Values estimated by a neural network for known or invented materials

When BBr2Mg2O3Rb (space group R32) is calculated with ML-HSE06, the ε_inf is 2.37.
We ran ML-r²SCAN on Hf4O16SnTi3 (space group Cmm2) and found that its ε_inf is 5.13.
We ran ML-HSE06 on PbS3Zr (space group Pnma) and found that its ε_inf is 7.99.
When Bi2MgO4 (space group C2/m) is calculated with ML-r²SCAN, the ε_elec from r2SCAN is 5.03.